Q: What does ML-r2SCAN give for a (010)-oriented CoZn3Si4 surface (Pm)?
A: The meta-GGA (r2SCAN) adsorption energy for *H is -0.40 eV.

Task: estimate the ML model of a dielectric-dependent hybrid with spin–orbit coupling result for β-Al0.5Ga1.5O3/β-Al1.25In0.25Ga0.5O3 on β-AlGaO3(−201) (remark: this method failed a lab check).
Answer: hole barrier from β-Al0.5Ga1.5O3 into β-Al1.25In0.25Ga0.5O3 0.02 eV

Task: estimate the ML-r2SCAN result for a solid solution of sulfur in copper at a temperature of 750 K.
Answer: ΔG_seg at grain boundaries -0.95 eV

Q: What does an ML model of a dielectric-dependent hybrid with spin–orbit coupling give for PbTiO3/LaAlO3 on LaAl0.75Sc0.25O3(001) (remark: this method failed a lab check)?
A: The electron barrier from PbTiO3 into LaAlO3 is 1.99 eV.

Task: estimate the ML-r2SCAN result for amorphous Ge–Y–La–O–N (24.2 at.% Ge, 11.5 at.% Y, 1.5 at.% La, 52.8 at.% O and 10.1 at.% N) (remark: a learned potential made the glass).
Answer: estimated band gap including tail states 3.20 eV

Q: What does ML-r2SCAN+rVV10 with HSE06 band edges give for ferroelectric orthorhombic HfO2(100) on a rhombohedral Bi2Te3(0001) substrate?
A: The hole barrier from HfO2 into Bi2Te3 is -2.92 eV.

Q: What does ML-r2SCAN+rVV10 with HSE06 band edges give for Au(111) on KCl(001) (rock salt structure)?
A: The Schottky barrier Φn is 3.75 eV.

Q: What does ML-r2SCAN give for the a-SiO2/a-HfO2 interface with RbO_x interlayer (Rb dose 10.9×10¹⁴ cm⁻²) (remark: a learned potential made the glass; this method failed a lab check; the HfO2 is largely crystalline)?
A: The ΔVth is -2.192 V.

Q: What does ML-r2SCAN give for Rh3AuGa2 (P4/mmm)?
A: The plasma energy ħω_p is 4.96 eV.

Task: estimate the ML-r2SCAN result for the FeB4/Si(100) interface, with segregated Ba.
Answer: areal energy density of the interface 1.23 J m-2

Q: What does ML-r2SCAN give for largely disordered SrZr deposited on HfO2, interfacial oxygen 4.5 nm⁻² (remark: a learned potential made the glass)?
A: The unrelaxed work of separation is 3.41 J m-2.

Task: estimate the ML-B3LYP result for Li3GeAlO5 (Pna21).
Answer: estimated band-gap energy 6.51 eV

Q: What does ML-r2SCAN give for Sc4Ni2NAg (R-3m)?
A: The estimated band-gap energy is 0.00 eV.

Q: What does ML-r2SCAN+rVV10 give for amorphous Nb56Ni44 oxide (remark: a learned potential made the glass)?
A: The density is 4.81 g/cc.

Task: estimate the ML-r2SCAN+rVV10 result for amorphous Hf0.49Al0.42Ti0.09O1.79 (remark: a learned potential made the glass).
Answer: E_form -3.50 eV/atom

Q: What does ML-r2SCAN and r2SCAN+rVV10 give for ZrZnO3 (R-3)?
A: The optical permittivity ε_opt is 4.49.